Properties predicted by machine learning for known or invented materials (not simulated directly):

ML-DFT-PBEsol run on Nb4N3 (space group #139), (100) facet finished: work function = 3.23 eV